Provenance: each value below was estimated by a machine-learned model emulating the named method, and none was calculated or measured. Some random noise has been added.

Applied to Tl(0001) deposited over 3.5e14 sulfur atoms per square centimetre on PtCoO₂(112̄0) (delafossite structure) (remark: this method has passed no lab check, and failed one on pairs that react), estimated r2SCAN+rVV10 gives the impurity-modified work of separation as 1.38 J/m^2.
Result for zinc occupying one Si site sitting between the HfSn film and the Si(001) surface (remark: an idealized interface), estimated r²SCAN level, segregation energy (final minus initial energy as the dopant leaves the semiconductor interior for the best interface site): -1.73 eV.
The entry for carbon at an interstitial site in the interfacial region of HfRh/Si(001) (remark: an idealized interface) records the estimated r²SCAN segregation energy (minimum dopant energy over interface sites minus its energy within the semiconductor) as -3.4 eV.
In the case of C on Si's site next to interstitial Cl in diamond cubic Si (Fd-3m), the E_b for neutral pair from neutral constituents (isolated defects minus complex) from estimated HSE06 is -0.12 eV.
In the case of RuAl(110) on VC(110) (rock salt structure) with hydrogen at 13.8 atoms per nm² trapped beneath the film (remark: this method has passed no lab check, and failed one on pairs that react), the work of separation after relaxation from estimated r2SCAN+rVV10 is 2.55 J/m^2.
The entry for the complex formed when a single chromium interstitial joins a vacancy whose nearest neighbours include four Mg in diamond-cubic Ge records the estimated HSE06 sequential binding energy (energy with which the preformed neutral cluster holds one further neutral interstitial) as 2.6 eV.
The film-substrate work of separation (including relaxation, with the impurity remaining on the surface where it is more stable) obtained with estimated r²SCAN for the Bi(0001)/Pd₂Si(0001) (Fe2P structure) stack with 4.2 atoms of oxygen per square nanometre between the layers (remark: not checked against measurements) is 0.47 J/m^2.
In the estimated HSE06 description of the nitrogen–chromium complex (N<sub>i</sub>–Cr<sub>i</sub>) in zinc-blende SiGe (an ordered alloy), the binding energy E<sub>b</sub> for neutral defects (positive means attraction) is 1.6 eV.
In estimated r²SCAN, the dopant segregation energy (best interface site relative to the semiconductor interior, negative if the interface is preferred) associated with a single vanadium interstitial sitting between the Zn film and the SiGe(110) surface (remark: an idealized interface) is -1.98 eV.
If you need the binding energy of the complex (positive if bound) for neutral defects for F on Te's site next to interstitial Mn in zinc-blende CdTe (F-43m), estimated HSE06 gives 0.5 eV.
Based on estimated HSE06, the interstitial trapping energy for the NV complex in diamond-cubic Ge (Fd-3m) with an interstitial nitrogen atom attached (remark: all defects neutral) is estimated at 3.2 eV.
Q: What is the estimated HSE06 pair binding energy for neutral pair from neutral constituents (positive = bound) for Si on O's site next to interstitial N in InGaZnO4 (P2/m, an ordered alloy)? A: 5.9 eV.
Estimated HSE06 | the Ru_i defect added to a vacancy decorated with four Sn on adjacent substitutional sites in diamond cubic Si (Fd-3m) | interstitial detachment energy (cost of moving the added interstitial far from the cluster, all species neutral) | about 2.5 eV
